Approximate values from a learned model.

We ran ML-HSE06+SOC on the InxGa1−xP (x = 0.9375)/InxAl1−xAs (x = 0.25) heterojunction, pseudomorphic on GaAs(001) (remark: this method failed a lab check) and found that its conduction-band offset (second layer minus the first layer) is 0.38 eV.
We ran ML-HSE06+SOC on the InxAl1−xSb (x = 0.375)/In0.5Al0.5As0.5Sb0.5 heterojunction, pseudomorphic on InAs(001) (remark: this method failed a lab check) and found that its conduction-band offset (second layer minus the first layer) is -0.47 eV.
When the CdS1−xTex (x = 0.25)/InxGa1−xAs (x = 0.625) heterojunction, pseudomorphic on GaAs(001) is calculated with ML-HSE06+SOC (remark: this method failed a lab check), the conduction-band offset (second layer minus the first layer) is -0.02 eV.
When Hg0.375Cd0.625Se/ZnS0.1875Se0.8125 on Si0.28125Ge0.71875(001) is calculated with ML-HSE06+SOC (remark: this method failed a lab check), the conduction-band offset (second layer minus the first layer) is 1.32 eV.
We ran ML-HSE06+SOC on the In0.625Ga0.375As0.875P0.125/InAs1−xPx (x = 0.3125) heterojunction, pseudomorphic on InP0.25Sb0.75(001) (remark: this method failed a lab check) and found that its conduction-band offset (second layer minus the first layer) is 0.12 eV.
We ran ML-HSE06+SOC on the AlxGa1−xN (x = 0.5625)/InxAl1−xN (x = 0.125) heterojunction, pseudomorphic on GaN(0001) (remark: this method failed a lab check) and found that its conduction-band offset (second layer minus the first layer) is -0.04 eV.
We ran ML-HSE06+SOC on the ZnxCd1−xSe (x = 0.8125)/In0.25Al0.75As0.8125Sb0.1875 heterojunction, pseudomorphic on GaAs(001) (remark: this method failed a lab check) and found that its conduction-band offset (second layer minus the first layer) is 0.30 eV.
When Al0.0625Ga0.9375As0.9375Sb0.0625/Si0.0625Ge0.9375 on Ge(001) is calculated with ML-HSE06+SOC (remark: this method failed a lab check), the conduction-band offset (second layer minus the first layer) is 0.02 eV.
When the AlxGa1−xN (x = 0.0625)/MgxZn1−xO (x = 0.1875) heterojunction, pseudomorphic on GaN(10−10) is calculated with ML-HSE06+SOC (remark: this method failed a lab check), the conduction-band offset (second layer minus the first layer) is -0.19 eV.
We ran ML-HSE06+SOC on the AlxGa1−xAs (x = 0.5)/Ge heterojunction, pseudomorphic on GaAs(001) (remark: this method failed a lab check) and found that its conduction-band offset (second layer minus the first layer) is -0.30 eV.
We ran ML-HSE06+SOC on the ZnO/InxGa1−xN (x = 0.125) heterojunction, pseudomorphic on Al0.1875Ga0.8125N(0001) (remark: this method failed a lab check) and found that its conduction-band offset (second layer minus the first layer) is 0.00 eV.
When ZnSe0.875Te0.125/GaAs0.625Sb0.375 on AlAs0.875Sb0.125(110) is calculated with ML-HSE06+SOC (remark: this method failed a lab check), the conduction-band offset (second layer minus the first layer) is 0.02 eV.